# Predictions of a model fitted to DFT for possibly hypothetical materials

ML-r2SCAN+rVV10 gives cubic TbHg (111) deposited on cubic NbO (100), lattice match 2 a contact potential difference Φ(TbHg) − Φ(NbO) of 0.09 eV.

ML-r2SCAN+rVV10 predicts that R-3c Ni3C(01-12) on Pm-3m PdAl(110) has a contact potential difference Φ(Ni3C) − Φ(PdAl) of -0.18 eV.